Machine-learning estimates, not calculations

estimated r²SCAN+rVV10 predicts that P6/mmm YSi2(10-10) on I41/amd ScPO4(110) (remark: this method failed a lab check: work of separation) has a W_sep of 0.34 J/m². estimated r²SCAN+rVV10 predicts that a P6_3/mmc Mg (0001)/Fd-3m Ge (100) stack (remark: this method failed a lab check: work of separation) has a W_sep of 1.51 J/m². estimated r²SCAN+rVV10 predicts that Pnma Cr3C2(101) on Cmcm BaPdS2(110) (remark: this method failed a lab check: work of separation) has a W_sep of 1.79 J/m². estimated r²SCAN+rVV10 predicts that P4/nmm ZrS(001) on R32 Ni3Se2(11-20) has a W_sep of 1.9 J/m². estimated r²SCAN+rVV10 predicts that a Pnma TiB (101)/Fm-3m PtIn2 (111) stack has a W_sep of 2.93 J/m². estimated r²SCAN+rVV10 gives a Pnma Ru2Si (001)/R-3m KPrO2 (10-14) stack (remark: this method failed a lab check: work of separation) a W_sep of 1 J/m². estimated r²SCAN+rVV10 gives P63/mmc Mg(10-11) on R3c ZnSnO3(11-20) (remark: this method failed a lab check: work of separation) a W_sep of 2.71 J/m². estimated r²SCAN+rVV10 gives CuPd (110) on a Ti-terminated Ti2AlC (0001) substrate (remark: this method has passed no lab check, and failed one on pairs that react) a W_sep of 4.83 J/m². estimated r²SCAN+rVV10 gives a Pnnm CuSe2 (010)/Fd-3m Bi2Ir2O7 (100) stack a W_sep of 0.7 J/m². estimated r²SCAN+rVV10 gives a Fd-3m ScNi2 (100)/Cmcm CaTi2O4 (001) stack a W_sep of 2.64 J/m². estimated r²SCAN+rVV10 predicts that a P6_3/mmc Be (0001)/Pm-3n V3Si (100) stack has a W_sep of 3.4 J/m². estimated r²SCAN+rVV10 predicts that La(111) on V-ended VB2(0001) (aluminium diboride structure) (remark: this method has passed no lab check, and failed one on pairs that react) has a W_sep of 3.08 J/m². estimated r²SCAN+rVV10 predicts that P42/mnm IrO2(110) on P4/mmm MnPd(001) has a W_sep of 4.04 J/m². estimated r²SCAN+rVV10 predicts that a Cmmm Nb5B6 (010)/P4/mmm CoPt (001) stack has a W_sep of 4.54 J/m². estimated r²SCAN+rVV10 predicts that P63/mmc Ti2GaC(0001) on Pm-3m Fe4N(110) has a W_sep of 4.58 J/m². estimated r²SCAN+rVV10 gives P63/mmc Zr2InN(0001) on P-3m1 Ba5Ta4O15(0001) (remark: this method failed a lab check: work of separation) a W_sep of 0.75 J/m². estimated r²SCAN+rVV10 predicts that a Pm-3m ErMg (110)/Fd-3m YPt2 (111) stack has a W_sep of 3.43 J/m². estimated r²SCAN+rVV10 gives Y (0001) on a SrVO3 (110) substrate (remark: this method has passed no lab check, and failed one on pairs that react) a W_sep of 2.71 J/m². estimated r²SCAN+rVV10 predicts that a Fdd2 Y3Ge5 (001)/I4/mmm In (101) stack has a W_sep of 1.17 J/m². estimated r²SCAN+rVV10 predicts that a Pm-3m Ca3SnO (110)/I-42d CdSnP2 (110) stack has a W_sep of 1.24 J/m². estimated r²SCAN+rVV10 predicts that an I-42d CuBS2 (103)/R-3m KPrS2 (0001) stack has a W_sep of 0.46 J/m². estimated r²SCAN+rVV10 predicts that a Pm-3m PrHg (110)/F-43m GaP (110) stack (remark: this method failed a lab check: work of separation) has a W_sep of 1.87 J/m². estimated r²SCAN+rVV10 predicts that a P4_2/mnm IrO2 (110)/P-3m1 Sb2Te (0001) stack has a W_sep of 1.29 J/m². estimated r²SCAN+rVV10 gives a P2_1/c Mg3P2O8 (011)/Pbca HfO2 (011) stack a W_sep of 1.58 J/m². estimated r²SCAN+rVV10 predicts that I41/amd Mo2N(001) on R32 Ni3Se2(01-12) has a W_sep of 2.05 J/m². estimated r²SCAN+rVV10 gives a Pnma SrZnO2 (001)/Pbam Ca2SnO4 (010) stack a W_sep of 2.77 J/m². estimated r²SCAN+rVV10 gives Na (110) on a Zr-terminated Zr2SnC (0001) substrate (remark: this method has passed no lab check, and failed one on pairs that react) a W_sep of 1.26 J/m². estimated r²SCAN+rVV10 gives an I4_1/amd Mo2N (001)/P4/mmm BaNb7O9 (001) stack a W_sep of 2.82 J/m². estimated r²SCAN+rVV10 predicts that an I4/mcm Mo5Si3 (100)/P6/mmm MgB2 (10-10) stack has a W_sep of 5.01 J/m². estimated r²SCAN+rVV10 gives Fm-3m YB12(111) on P4/mmm FePt(001) a W_sep of 6.16 J/m². estimated r²SCAN+rVV10 gives Pt3Sn (111) on a GaN (10−10) substrate (remark: this method failed its lab check) a W_sep of 1.96 J/m². estimated r²SCAN+rVV10 gives R-3m Ba2NF(01-12) on Cccm SrGa2Te4(010) a W_sep of 1.02 J/m².